Read every value below as a machine-learned estimate of what the stated method would give, not as a calculation or measurement. Some random noise has been added.

The segregation energy (energy change on moving the dopant from inside the semiconductor to its most stable interface site) for an interstitial zinc atom at the interface that Si (100) forms with Lu₀.₈Ti₀.₂O₁.₆ (remark: an idealized interface; a learned potential made the glass), according to ML-r2SCAN, is about -1.2 eV.
With the ML-r2SCAN functional, the work of separation after relaxation for the Re (0001)/NbN (001) interface with oxygen at a dose of 1.0e15 cm^-2 (remark: not checked against measurements) works out to 1.0 J/m2.
The value we adopt for the ML-HSE06 interstitial trapping energy of the complex formed when interstitial hydrogen joins the vacancy-centred P3V cluster in diamond cubic Si (Fd-3m) (remark: all defects neutral) is 2.9 eV.
We consider an interface between Sr (fcc) and Ge (111) containing magnesium on a host lattice site (remark: an idealized interface), for which the ML-r2SCAN interface segregation energy (lowest-energy interface site minus semiconductor bulk site) is -0.7 eV.
What does ML-r2SCAN+rVV10 give for the relaxed work of separation of the TiN (001)/Ti-ended TiB₂ (0001) interface after the addition of 9.5 atoms/nm² of sulfur (remark: this method has passed no lab check, and failed one on pairs that react)? about 1.10 J/m2.
With exchange and correlation described by ML-HSE06, the pairing energy (neutral defects, isolated defects minus complex) for a Cr–S defect pair ($\mathrm{Cr_{Ge}}$–$\mathrm{S_{i}}$) in zinc blende Si$_{0.5}$Ge$_{0.5}$ (ordered mixed crystal) is 1.50 eV.
